Machine-learning estimates, not calculations

a film of NaTl-type LiGa(100) on tetragonal barium peroxide (001) was studied in surrogate r2SCAN+rVV10 (remark: this method failed a lab check: work of separation), where its work of separation per unit area equals 1.5 J m-2.
a film of bcc niobium(110) on hcp thallium(10-11) was studied in surrogate r2SCAN+rVV10, where its work of separation per unit area equals 2 J m-2.
a film of hexagonal titanium(10-11) on cubic niobium carbide (100) was studied in surrogate r2SCAN+rVV10, where its work of separation per unit area equals 3.7 J m-2.
a film of cubic yttrium phosphide (100) on β-W(110) was studied in surrogate r2SCAN+rVV10, where its work of separation per unit area equals 2.7 J m-2.
Pm-3m Pd3Sn(110) on P4/mmm TiAl(101) was studied in surrogate r2SCAN+rVV10, where its work of separation per unit area equals 3.7 J m-2.
Within surrogate r2SCAN+rVV10, a film of cubic carbon(111) on monoclinic PbTi<sub>3</sub>O<sub>7</sub>(001) is found to have a work of separation per unit area of 2.2 J m-2.
Within surrogate r2SCAN+rVV10, I4/mcm Ta2B(001) on Fd-3m ZnCr2O4(100) (remark: this method failed a lab check: work of separation) is found to have a work of separation per unit area of 4.4 J m-2.
a film of A15 Nb<sub>3</sub>Te(100) on α-Ti<sub>3</sub>SiC<sub>2</sub>(0001) was studied in surrogate r2SCAN+rVV10, where its work of separation per unit area equals 4.2 J m-2.
Within surrogate r2SCAN+rVV10, a film of hexagonal Nb<sub>3</sub>Se<sub>4</sub>(10-10) on cubic zinc selenide (110) (remark: this method failed a lab check: work of separation) is found to have a work of separation per unit area of 0.8 J m-2.
Within surrogate r2SCAN+rVV10, I-43d Bi4Si3O12(110) on Ama2 Sr2SnS4(100) is found to have a work of separation per unit area of 0.7 J m-2.
Within surrogate r2SCAN+rVV10, P6222 NbGe2(10-11) on P21/c ZrO2(110) (remark: this method failed a lab check: work of separation) is found to have a work of separation per unit area of 1.2 J m-2.
Within surrogate r2SCAN+rVV10, a scandium(0001) coating on Ta-terminated tantalum nitride (0001) (tungsten carbide type) (remark: this method has passed no lab check, and failed one on pairs that react) is found to have an interface separation energy of 4.2 J m-2.
Within surrogate r2SCAN+rVV10, P63/mcm Ta5N6(10-10) on Im-3m K(100) is found to have a work of separation per unit area of 1.3 J m-2.
a film of MoSi2-type TaNi<sub>2</sub>(001) on cubic TbNiSb(110) was studied in surrogate r2SCAN+rVV10 (remark: this method failed a lab check: work of separation), where its work of separation per unit area equals 2.9 J m-2.
Cmcm Zr3AlN(021) on P-3m1 ZrS2(0001) was studied in surrogate r2SCAN+rVV10 (remark: this method failed a lab check: work of separation), where its work of separation per unit area equals 1.9 J m-2.
Within surrogate r2SCAN+rVV10, a film of cubic Ca<sub>3</sub>SnO(100) on tetragonal barium orthoplumbate (001) is found to have a work of separation per unit area of 1.2 J m-2.
Within surrogate r2SCAN+rVV10, a film of rhombohedral bismuth(0001) on tetragonal thulium oxyiodide (001) (remark: this method failed a lab check: work of separation) is found to have a work of separation per unit area of 0.3 J m-2.
a film of orthorhombic beryllium silicon nitride (010) on indium monoselenide (0001) [P6<sub>3</sub>/mmc] was studied in surrogate r2SCAN+rVV10, where its work of separation per unit area equals 0.4 J m-2.
Within surrogate r2SCAN+rVV10, a film of C40 tantalum digermanide (10-10) on hexagonal beryllium(10-10) is found to have a work of separation per unit area of 2.8 J m-2.
Within surrogate r2SCAN+rVV10, P-3m1 HfS2(0001) on P63/mmc WSe2(0001) is found to have a work of separation per unit area of 0.3 J m-2.
Fm-3m Ir(110) on P63/mcm Hf5Si3(0001) was studied in surrogate r2SCAN+rVV10, where its work of separation per unit area equals 6.5 J m-2.
P-3m1 AgScSe2(0001) on Cmcm BaPdS2(010) was studied in surrogate r2SCAN+rVV10, where its work of separation per unit area equals 1.3 J m-2.
a film of cubic ZrRh<sub>3</sub>(110) on B2 HoMg(100) was studied in surrogate r2SCAN+rVV10, where its work of separation per unit area equals 4.3 J m-2.
Within surrogate r2SCAN+rVV10, P63/mmc Ru(10-10) on I4/mmm TaNi2(001) is found to have a work of separation per unit area of 5.1 J m-2.
a film of cubic sodium fluoride (100) on cubic beryllium selenide (100) was studied in surrogate r2SCAN+rVV10, where its work of separation per unit area equals 0.7 J m-2.
Within surrogate r2SCAN+rVV10, I4/mmm Y2BiO2(001) on I4/mmm La2BiO2(101) is found to have a work of separation per unit area of 2 J m-2.
Within surrogate r2SCAN+rVV10, a lanthanum(111) coating on zircon-type zirconium silicate (101) (remark: this method failed a lab check: a work of adhesion's change between two substrates) is found to have an interface separation energy of 1.9 J m-2.
Within surrogate r2SCAN+rVV10, a film of α-MoGe<sub>2</sub>(001) on rhombohedral copper indium oxide (01-12) (remark: this method failed a lab check: work of separation) is found to have a work of separation per unit area of 2.1 J m-2.
Within surrogate r2SCAN+rVV10, a film of tetragonal lanthanum oxytelluride (101) on zircon-type gadolinium vanadate (100) is found to have a work of separation per unit area of 0.8 J m-2.
Within surrogate r2SCAN+rVV10, a film of antiperovskite Ti<sub>3</sub>AlN(110) on rhombohedral lithium cobalt oxide (10-14) (remark: this method failed a lab check: work of separation) is found to have a work of separation per unit area of 3.9 J m-2.
P3121 IrGe4(10-11) on P-3m1 PtSe2(0001) was studied in surrogate r2SCAN+rVV10, where its work of separation per unit area equals 0.6 J m-2.
Within surrogate r2SCAN+rVV10, a film of cubic zinc diselenide (100) on skutterudite iridium triarsenide (100) is found to have a work of separation per unit area of 0.9 J m-2.